A fitted model's guesses for possibly hypothetical materials (not calculations).

Ru7ZrO16 in P1, neutral O vacancy, O-rich | ML-r2SCAN | E_f 3.24 eV
monoclinic Ca2ZrRuO6 in P21/c, neutral O monovacancy (V_O), O-rich limit | ML-r2SCAN | E_f 4.66 eV